Estimated by a model fitted to DFT

crystal, symmetry, case, theory, result
monoclinic HfO2, No. 14, complex of Ta at the Hf position and W at the Hf position, ML-predicted HSE06, binding energy (positive if they attract) (Ta_Hf(0) + W_Hf(0) → Ta_Hf–W_Hf(0)) 0.11 eV
Ga1 In1 O4 Zn1, No. 10, "complex of Y at the Ga position and an interstitial F atom, chemically ordered alloy", surrogate HSE06, binding energy (positive if they attract) (Y_Ga(0) + F_i(0) → Y_Ga–F_i(0)) 0.67 eV
monoclinic Ga2O3, -, complex of Ca at the Ga position and Mg at the Ga position, surrogate HSE06, binding energy (positive if they attract) (between neutral defects) 0.55 eV
h-BN, P63/mmc, Al on B's site next to Ca on B's site, estimated HSE06, binding energy (positive if they attract) (Al_B(0) + Ca_B(-1) → Al_B–Ca_B(-1)) 0.3 eV
As1 Ga1, -, complex of O at the As position and an interstitial Li atom, estimated HSE06, binding energy (positive if they attract) (between neutral defects) 1.33 eV
cubic Y2O3, Ia-3, Ge on Y's site next to Sc on Y's site, surrogate HSE06, binding energy (positive if they attract) (Ge_Y(+1) + Sc_Y(0) → Ge_Y–Sc_Y(+1)) 0.25 eV
alpha-Al2O3, No. 167, complex of As at the O position and C at the O position, ML-predicted HSE06, binding energy (positive if they attract) (As_O(-1) + C_O(-2) → As_O–C_O(-3)) 0.14 eV
anatase (TiO2), -, complex of C at the O position and an interstitial Co atom, ML-estimated HSE06, binding energy (positive if they attract) (C_O(0) + Co_i(+1) → C_O–Co_i(+1)) 0.85 eV
Ga1 N1, -, complex of C at the N position and La at the Ga position, surrogate HSE06, binding energy (positive if they attract) (C_N(0) + La_Ga(0) → C_N–La_Ga(0)) 0.41 eV
4H-SiC, -, complex of an interstitial Cu atom and an interstitial H atom, ML-HSE06, binding energy (positive if they attract) (Cu_i(+1) + H_i(+1) → Cu_i–H_i(+2)) -0.07 eV
Al1 N1, -, complex of Fe at the Al position and O at the N position, ML-HSE06, binding energy (positive if they attract) (Fe_Al(-1) + O_N(+1) → Fe_Al–O_N(0)) 1.2 eV
In1 P1, -, complex of I at the P position and the In self-interstitial, ML-predicted HSE06, binding energy (positive if they attract) (I_P(0) + In_i(+1) → I_P–In_i(+1)) 0.27 eV